Machine-learning estimates, not calculations

[ML-HSE06] zircon (ZrSiO4), C_O-Nb_Si complex (remark: shallow levels aren't counted): +7/+5 thermodynamic level (from VBM) = 1.41 eV
[ML-HSE06] alpha-Al2O3 (R-3c), As on Al's site next to interstitial N (remark: shallow levels aren't counted): +4/+3 charge-state transition energy above the VBM = 0.71 eV
[ML-estimated HSE06] rhombohedral LaAlO3, complex of calcium substituting for lanthanum and chlorine in place of one oxygen atom (remark: shallow levels aren't counted): +3/+2 ionization level above the VBM = 0.08 eV
[estimated HSE06] polar orthorhombic HfO2 (Pca21), Mn_i-O_i complex (remark: shallow levels aren't counted): transition level above valence band (0/-1) = 3.3 eV